These calculated values have been blurred a little, so none is exact

fluorite-type CoSi2, interstitial He atom | approximate r2SCAN | energy barrier for diffusion (excluding formation) (in all three dimensions): 2.8 eV
litharge-type SnO, vacancy-mediated C_O (V_O partner) carrying total charge 0 | approximate HSE06 | kinetic barrier to long-range diffusion (within the (0 0 1) plane): 0.88 eV
AlAs, +2 state of the Ge interstitial, zinc-blende | approximate r2SCAN | migration enthalpy (in all three dimensions): 2.13 eV
Al2O3, Zr on interstitial sites, q = +2, corundum | approximate r2SCAN | migration barrier (along [0 0 1]): 2.99 eV
bcc Ta, interstitially diffusing N | approximate r2SCAN | activation energy for migration (in all three dimensions): 1.21 eV
wurtzite AlN, diffusing Ta interstitials [+2], unpaired electrons: 1 | approximate HSE06 | migration barrier (within the (0 0 1) plane): 2.53 eV
ZnS in F-43m, Si migration by the vacancy mechanism, zinc-blende, on Zn's site, paired with a vacancy of Zn, charge 0 | approximate r2SCAN | long-range migration barrier (in all three dimensions): 2.52 eV
germanium, Ta_i with charge +1, unpaired electrons: 2 | approximate r2SCAN | activation energy for migration (in all three dimensions): 1.04 eV
TaN in P-6m2, vacancy-assisted C on N sites (with V_N), WC-type | approximate r2SCAN | migration barrier (within the (0 0 1) plane): 5.07 eV
GaSb, diffusing Ca interstitials [+2], zinc-blende | approximate r2SCAN | rate-limiting migration barrier (in all three dimensions): 1.73 eV
C, interstitially diffusing La, q = +3, diamond-cubic | approximate r2SCAN (remark: In r2SCAN, with 2 unpaired electrons, a form that isn't compact lies up to 1.6 eV below the one that the barrier counts from) | diffusion barrier (in all three dimensions): 3.36 eV
BeO in P63mc, Sc migration by the vacancy mechanism, wurtzite, on Be's site, paired with a vacancy of Be, charge -1 | approximate HSE06 | activation energy for migration (within the (0 0 1) plane): 2.46 eV
monoclinic ZrO2, Ta interstitial, q = +2, unpaired electrons: 1 | approximate HSE06 | migration energy (along [1 0 1]): 3.31 eV
GaAs, +2 state of interstitial W atoms, zinc-blende, unpaired electrons: 2 | approximate r2SCAN (remark: The search reached its limit of time before it had tried every likely hop, so a lower path is likelier than usual; If the spin changes on the way, to 4 unpaired electrons, the barrier in r2SCAN could be as low as 1.17 eV; If the spin changes on the way, to 4 unpaired electrons, the barrier in HSE06 could be as low as 1.24 eV) | migration barrier (in all three dimensions): 2.28 eV
GaP in F-43m, Zn migration by the interstitial mechanism, zinc-blende, charge 0 | approximate r2SCAN | hopping barrier for long-range diffusion (in all three dimensions): 1.06 eV
ZnO, Al substituting Zn and migrating via a Zn vacancy with charge -1, wurtzite | approximate r2SCAN | rate-limiting migration barrier (within the (0 0 1) plane): 2.07 eV
GeO2, Zr on interstitial sites carrying total charge +4, rutile | approximate r2SCAN (remark: In r2SCAN a form with the displaced host atom further from the guest, or the host further rearranged, lies up to 0.6 eV below the lowest compact form) | migration enthalpy (in all three dimensions): 1.91 eV
rock-salt ZrN, Zr-site Ag with an adjacent Zr vacancy | approximate r2SCAN | energy barrier for diffusion (excluding formation) (in all three dimensions): 3.96 eV
InGaZnO4 in P2/m, interstitial Ca diffusion, ordered crystalline, charge +2 | approximate r2SCAN | hopping barrier for long-range diffusion (along [0 1 0]): 0.99 eV
Sc2O3 in Ia-3, vacancy-mediated C diffusion, bixbyite, on O's site, paired with a vacancy of O, charge 0 | approximate HSE06 | migration energy (in all three dimensions): 2.29 eV
fluorite CaF2, interstitial Ga in charge state +3 | approximate r2SCAN (remark: r2SCAN's barrier changed by -0.60 eV from the smaller supercell to the larger, so it may not be converged in the cell's size) | activation energy for migration (in all three dimensions): 1.62 eV
MoS2 in P63/mmc, interstitial tantalum diffusion, bulk 2H, charge 0, unpaired electrons: 5 | approximate r2SCAN (remark: In r2SCAN a form with the displaced host atom further from the guest, or the host further rearranged, lies up to 0.6 eV below the lowest compact form; If the spin changes on the way, to 1 unpaired electrons, the barrier in r2SCAN could be as low as 1.76 eV; If the spin changes on the way, to 3 unpaired electrons, the barrier in r2SCAN could be as low as 1.78 eV) | migration barrier (within the (0 0 1) plane): 2.89 eV
zinc-blende CdTe, Ag in interstitial configuration, q = +1 | approximate HSE06 | migration barrier (in all three dimensions): 0.31 eV
cuprite Cu2O, interstitially diffusing Mn, q = +1, unpaired electrons: 4 | approximate r2SCAN (remark: In r2SCAN a form with the displaced host atom further from the guest, or the host further rearranged, lies up to 0.3 eV below the lowest compact form) | activation energy for migration (in all three dimensions): 0.2 eV